- amorphous Ti-Al-Si-O (cation ratio Ti:Al:Si = 44:40:16): an ML model of a learned potential ρ 3.38 g/cc
- amorphous silicon-tellurium-sulfur (46 at.% Si, 45 at.% Te and 9 at.% S): an ML model of a learned potential ρ 3.78 g/cc
- amorphous gallium-selenium (19 at.% Ga and 81 at.% Se): an ML model of a learned potential ρ 4.33 g/cc
- amorphous As64Y30La6 oxynitride with 37% N: an ML model of a learned potential ρ 4.76 g/cc
- amorphous Ge16Sb11Te32S41: an ML model of a learned potential ρ 4.17 g/cc
- amorphous (Al0.8La0.16Y0.04)2O3: an ML model of a learned potential ρ 3.74 g/cc
- amorphous Ta32.1O43.5N24.5: an ML model of a learned potential ρ 6.09 g/cc
- amorphous Si26.2Ta6.8Y2.9O44.9N19.2: an ML model of a learned potential ρ 3.88 g/cc
- amorphous Ge18Si14Se68: an ML model of a learned potential ρ 3.50 g/cc
- amorphous Al-La-Si-Ta-O (cation ratio Al:La:Si:Ta = 51:24:18:7): an ML model of a learned potential ρ 4.21 g/cc
- amorphous gallium-silicon-arsenic-tellurium-selenium (5 at.% Ga, 27 at.% Si, 19 at.% As, 15 at.% Te and 34 at.% Se): an ML model of a learned potential ρ 3.83 g/cc
- amorphous Ti/La-doped SiO2 (12 cation % Ti and 6 cation % La): an ML model of a learned potential ρ 2.48 g/cc
- amorphous cesium-germanium-selenium-sulfur (7 at.% Cs, 15 at.% Ge, 66 at.% Se and 12 at.% S): an ML model of a learned potential ρ 3.85 g/cc
- amorphous Si-Al-Mg-O (cation ratio Si:Al:Mg = 66:31:3): an ML model of a learned potential ρ 2.34 g/cc
- amorphous gallium-germanium-arsenic-tellurium-sulfur (28 at.% Ga, 16 at.% Ge, 19 at.% As, 28 at.% Te and 9 at.% S): an ML model of a learned potential ρ 4.88 g/cc
- amorphous Ta-Ti-Si-O (cation ratio Ta:Ti:Si = 44:41:15): an ML model of a learned potential ρ 5.11 g/cc
- amorphous Se81Al19 oxynitride with 29% N: an ML model of a learned potential ρ 3.71 g/cc
- amorphous La20.4Si15.7Y3.1O48.6N12.1: an ML model of a learned potential ρ 5.04 g/cc
- amorphous Si27.3Sr13.4O42.1N17.2: an ML model of a learned potential ρ 3.31 g/cc
- amorphous gallium-arsenic-tellurium-selenium (9 at.% Ga, 4 at.% As, 52 at.% Te and 35 at.% Se): an ML model of a learned potential ρ 5.18 g/cc
- amorphous La27.5Si12.4O48.1N12: an ML model of a learned potential ρ 5.41 g/cc
- amorphous Si-Ta-La-O (cation ratio Si:Ta:La = 69:16:15): an ML model of a learned potential ρ 3.63 g/cc
- amorphous Ge43Sb9Se11Te37: an ML model of a learned potential ρ 5.34 g/cc
- amorphous Ge33.1Ti3.3O45.2N18.4: an ML model of a learned potential ρ 3.78 g/cc